Learned estimates of DFT results for materials that may not exist (not simulated directly)

Within ML-r2SCAN+rVV10, Cs3Ba2NpS6 (C2/m) is found to have a predicted VBM–CBM gap of 0.80 eV.